Q: What does ML-r²SCAN+rVV10 give for Pb₄₉Si₅₁ glass (remark: a learned potential made the glass)?
A: The energy of formation from the elements is 0.19 eV per atom.

Q: What does ML-r²SCAN+rVV10 give for trigonal Pd₃Nb₂S₈ (P-3m1) (remark: without LO-TO splitting)?
A: The highest Γ-point phonon frequency is 478 cm-1.

Q: What does ML-r²SCAN give for a neutral vacant boron site (Va_{B}) in orthorhombic B₄O₄C₂S (Amm2) (B-rich)?
A: The defect formation energy is 6.11 eV.

Q: What does ML-r²SCAN give for MnBPO (Pmc21)?
A: The K_0 is 114 GPa.

Q: What does ML-r²SCAN+rVV10 give for amorphous Ge40Sb10S33Te17 (remark: a learned potential made the glass)?
A: The energy of formation from the elements is -0.08 eV per atom.

Task: estimate the ML-r²SCAN, quasi-harmonic to first order result for NiTh4N4 (I4/mmm).
Answer: mean linear thermal expansion coefficient at room temperature from r2SCAN 6.8 ×10⁻⁶ K⁻¹

Task: estimate the ML-HSE06+SOC result for AlAs0.4375P0.5625/Al0.5Ga0.5P0.625Sb0.375 on GaAs(001) (remark: this method failed a lab check).
Answer: band offset CBM(Al₀.₅Ga₀.₅P₀.₆₂₅Sb₀.₃₇₅) − CBM(AlAs₀.₄₃₇₅P₀.₅₆₂₅) 0.37 eV

Task: estimate the ML-r²SCAN+rVV10 with HSE06 band edges result for chalcopyrite CuAlTe₂(001) on top of GaSe(0001) [P6₃/mmc], lattice match 2.
Answer: band offset VBM(CuAlTe₂) − VBM(GaSe) -0.57 eV

Task: estimate the ML-r²SCAN result for a neutral vacant nitrogen site (Va_{N}) in monoclinic Sc₄Mo₁₂N₂₁ (Cm) (N-rich).
Answer: defect formation energy 0.94 eV

Q: What does ML-r²SCAN give for NiSc3S4 (Cmmm)?
A: The electron-phonon resistivity at 300 K is 57 micro-ohm cm.

Q: What does ML-r²SCAN give for the (100) surface of LiY2N2 (P4/mbm)?
A: The surface energy σ is 1.07 J m⁻².

Task: estimate the ML model of the study of adsorption in HSE06 (starting from r²SCAN's structures) result for the (111) monoclinic AlB₂P₃ surface (Cc).
Answer: HSE06 ΔE_ads(S) -0.82 eV